| Compound | Symmetry | Case | Functional | Migration energy ΔE_m [eV] |
|---|---|---|---|---|
| Ta2P | P4/nmm | migration of the P vacancy, path: the easiest | ML-r²SCAN+rVV10 on a learned potential's paths | 1.8 |
| NiCoAs2S2 | P21 | As migration by the vacancy mechanism, path: the easiest | ML-r²SCAN on a learned potential's paths | 1.3 |
| BaAgZnO3 | P21/c | Ag migration by the vacancy mechanism, charge: 2, path: the easiest | ML-r²SCAN on a learned potential's paths | 1.3 |
| Na2AsS3 | C2/m | Na migration by the vacancy mechanism, charge: 1, path: the easiest | ML-r²SCAN on a learned potential's paths | 0.5 |
| Rb2TaAsO6 | R3 | Rb migration by the vacancy mechanism, charge: 1, path: the easiest | ML-r²SCAN on a learned potential's paths | 0.6 |
| Ti5Os8Sn3 | Pm-3m | migration of the Ti vacancy, path: the easiest | ML-r²SCAN on a learned potential's paths | 3.0 |
| PbCdZnF6 | P-31c | F(i) diffusion, ion charge: -1, path: the easiest | ML-HSE06 on a learned potential's paths | 0.5 |
| SnTaO4 | C2/c | O migration by the vacancy mechanism, charge: -2, path: the easiest | ML-HSE06 on a learned potential's paths | 0.8 |
| Mn2N3 | Pbca | migration of the N vacancy, path: the easiest | ML-r²SCAN on a learned potential's paths | 1.2 |
| BiYS3 | R3c | S migration by the interstitial mechanism, path: the easiest | ML-HSE06 on a learned potential's paths | 0.5 |
| AgInS2 | I-42d | Ag(i) diffusion, ion charge: 1, path: the easiest | ML-HSE06 on a learned potential's paths | 0.1 |
| Sc5SiSe5 | C2/m | migration of the Se vacancy, path: the easiest | ML-r²SCAN on a learned potential's paths | 2.2 |
| Co3GaCu2 | P4/mmm | Co(i) diffusion, path: the easiest | ML-r²SCAN on a learned potential's paths | 0.5 |
| Mn3Si | Pm-3n | migration of the Mn vacancy, path: the easiest | ML-r²SCAN on a learned potential's paths | 0.8 |
| ZnAl2O4 | Fd-3m | Zn migration by the vacancy mechanism, charge: 2, path: the easiest | ML-r²SCAN on a learned potential's paths | 0.6 |
| HfW7O24 | P1 | migration of the W vacancy, ion charge: 2, path: the easiest | ML-r²SCAN+U on a learned potential's paths | 2.7 |